To the reader: each result here is what a machine-learned model estimates the named functional would give, not a calculation or measurement. Some random noise has been added.

In the ML-DFT-HSE06 description of vanadium at the lanthanum position paired with platinum in an interstitial position in rhombohedral LaAlO3 (R-3c, no. 167), the binding energy (positive if they attract) (between neutral defects) is 3.67 eV.
We report the ML-DFT-HSE06 binding energy (positive means attraction) for neutral pair from neutral constituents for the La-Ta pair (La_Ga–Ta_i) in zincblende gallium monoarsenide as 1.19 eV.
The predicted association energy (neutral defects, energy cost of separating the pair) for S on O's site next to Ti on La's site in rhombohedral LaAlO3 (R-3c), using ML-DFT-HSE06, is 1.3 eV.
Our ML-DFT-HSE06 estimate of the pair binding strength (energy by which the neutral pair lies below its separate neutral constituents) for a defect pair in WS2 monolayer with Si substituting for S next to a single Ru adatom is about 3.1 eV.
Density functional theory with ML-DFT-HSE06 puts the E_bind (energy released on pairing) for neutral defects for the As_O-Fe_i associate in wurtzite beryllia (P63mc) at 5.6 eV.
In ML-DFT-HSE06, the E_bind (neutral defects, positive means attraction) associated with the complex formed by B-site Cu and Ta in an interstitial position in cubic AsB (F-43m) is 2.5 eV.
The ML-DFT-HSE06 functional places the binding energy E_b (neutral pair from neutral constituents, positive = bound) for a substitutional Mo impurity at the Ca site paired with a Li interstitial defect in cubic CaF₂ at about 1.1 eV.
When the niobium–selenium complex (Nb(Ga)–Se(O)) in InGaZnO4 (P2/m, compositionally ordered alloy) is treated with ML-DFT-HSE06, the binding energy (positive if they attract) (between neutral defects) is -1.2 eV.
In the ML-DFT-HSE06 description of Br on Se's site next to Ti on W's site in 2H-WSe2 (P63/mmc), the binding energy (positive if they attract) (between neutral defects) is 1.3 eV.
